Surrogate-model predictions (not calculations).

formula & theory & remark & interface separation energy [J m-2] \\
\hline
lithium chloride (100) [Fm3̄m] on NaInSe₂(101̄4) [R3̄m] & ML-r2SCAN+rVV10 & this method failed a lab check & 0.3 \\